Compound	Space group	Functional	Volume-specific absorption cross-section σ$_{abs}$/V of a small sphere in H₂O (400–700 nm) [μm²/μm³]
Ti3Te4	P63/m	ML-r2SCAN meta-GGA	14.3
InAl3	Pm-3m	ML-r2SCAN meta-GGA	2.33
CaGaPt$_2$	Amm2	ML-r2SCAN meta-GGA	19.2
YZr2Nb9Ge6	P4mm	ML-r2SCAN meta-GGA	12.5
Ag$_2$Y$_3$Zn$_2$	P1	ML-r2SCAN meta-GGA	26.9
CoGa$_4$Pm	Cmcm	ML-r2SCAN meta-GGA	12.0
ordered Sn$_2$BiSb$_{0.5}$P$_{0.5}$	P$\bar{3}$m1	ML-r2SCAN meta-GGA	6.61
Ba6Mg4In25Ga18	P-62m	ML-r2SCAN meta-GGA	9.1
Au$_2$MgZnZr	P3m1	ML-r2SCAN meta-GGA	13.3
Ga$_4$Na$_6$Nb	C2/c	ML-r²SCAN+rVV10	19.2
B$_2$CrIr$_6$Mo	P$\bar{4}$m2	ML-r2SCAN meta-GGA	8.58
VIr5Al4	P4/mmm	ML-r2SCAN meta-GGA	13.2